Estimates, from a fitted model

For each compound: ML-estimated band gap [eV]; ML-estimated rigidity modulus [GPa]; ML-estimated mean atomic volume [Å³]; ML-estimated highest phonon frequency [meV]
Tl4Cr18S23 is 1.1, 34.9, 18.14, 48
rhombohedral As₁.₉₄Bi₀.₀₆Te₃ (R-3m) is 0.52, 20.2, 28.2, 24
Ag2Ge0.69Si0.31S3 is 2.2, 16.2, 21.6, 67
BiHgRbSe₃ is 1.4, 11.7, 30.9, 26
Gd₃Mg₀.₅Si₀.₉₅Ge₀.₀₅O₇ is 6.0, 61, 13.26, 110
K₂CsP is 1.1, 7.3, 35.0, 20
GeNiO₃ is 3.8, 95, 9.82, 92
Ga₀.₉Al₀.₁F₃ is 8.3, 46.9, 11.64, 84
LiBa₆H₄NO₃ is 2.3, 21.8, 20.2, 130
Rb3Sb1.85P0.15Br9 is 2.4, 7.0, 36.4, 31
Rb₀.₀₆Cs₀.₉₄PbI₃ is 1.8, 6.5, 45.9, 14
CuPb₀.₀₇Ga₀.₉₃Se₂ is 1.6, 27.7, 22.1, 31
Sr₂GeS₄ is 3.1, 18.7, 25.3, 52
Cd₇Ba₂P₆ is 1.1, 28.4, 24.4, 33
Ge₀.₀₂Te₀.₉₈Pb₀.₉₁O₀.₀₉ is 0.36, 21.9, 32.1, 10
tetragonal Cu₁.₇₅Ag₀.₂₅ZnSnSe₄ (I-4) is 1.0, 24.1, 23.3, 29